## Ho$_2$MnPt$_9$ (space group P4/mmm)
ML-r2SCAN results
formation energy per atom: -0.9 eV/atom

## Fe$_4$PdP (space group P4/nbm)
ML-r2SCAN results
formation energy per atom: -0.2 eV/atom

## La$_{18}$Zn$_6$Ni$_5$Ag$_4$Ir$_{15}$ (space group Cmmm)
ML-r2SCAN results
formation energy per atom: -0.6 eV/atom

## Ca$_4$MgZn$_3$Ni$_{12}$Ge$_{12}$ (space group Cm)
ML-r2SCAN results
formation energy per atom: -0.4 eV/atom

## Na$_2$Ni$_2$SbAsO$_8$ (space group I-4m2)
ML-r²SCAN+U results
formation energy per atom: -1.6 eV/atom

## RuPd$_2$La$_8$ (space group C2/m)
ML-r2SCAN results
formation energy per atom: -0.4 eV/atom

## Rh4Pd2In2C (space group Cm)
ML-r2SCAN results
formation energy per atom: -0.2 eV/atom

## La2CrFeN4 (space group I4/mmm)
ML-r2SCAN results
formation energy per atom: -1.0 eV/atom

## SbCoBi (space group F-43m)
ML-HSEsol results
formation energy per atom: 0.2 eV/atom

## Mg$_8$Ir$_2$Ga (space group C2/m)
ML-r2SCAN results
formation energy per atom: -0.3 eV/atom

## orthorhombic Sr3AlO3NHF (space group P212121, no. 19)
ML-r²SCAN+rVV10 results
formation energy per atom: -2.7 eV/atom

## tetragonal Br4Fr2I2Pd (space group I4/mmm, #139)
ML-r²SCAN+rVV10 results
formation energy per atom: -1.1 eV/atom

## TiWV$_6$ (space group P4/mmm)
ML-r2SCAN results
formation energy per atom: 0.0 eV/atom

## AuInTe$_2$ (space group Pccm)
ML-r²SCAN+rVV10 results
formation energy per atom: -0.3 eV/atom

## Ti10Si3B17 (space group P-3m1)
ML-r2SCAN results
formation energy per atom: -1.0 eV/atom

## MgBe$_2$O$_3$ (space group Imm2)
ML-r2SCAN results
formation energy per atom: -2.8 eV/atom

## Zr$_3$C$_2$Te (space group R-3m)
ML-r2SCAN results
formation energy per atom: -1.0 eV/atom

## RbNa$_5$Br$_6$ (space group C2/m)
ML-r²SCAN+rVV10 results
formation energy per atom: -1.8 eV/atom

## Ni$_3$TlTe$_2$ (space group P6$_3$/mmc)
ML-r²SCAN+rVV10 results
formation energy per atom: -0.1 eV/atom

## In2HfGeTe6 (space group P-3m1)
ML-r²SCAN+rVV10 results
formation energy per atom: -0.4 eV/atom

## Fr$_2$NpMnO$_8$ (space group P4/mmm)
ML-r2SCAN results
formation energy per atom: -2.0 eV/atom

## Ti$_5$Co$_6$Ni (space group Immm)
ML-r2SCAN results
formation energy per atom: -0.3 eV/atom

## Co$_4$H$_{10}$SNO$_3$ (space group P2$_1$)
ML-r²SCAN+rVV10 results
formation energy per atom: -0.5 eV/atom

## LuBa(CN$_2$)N (space group R3m)
ML-r2SCAN results
formation energy per atom: -1.2 eV/atom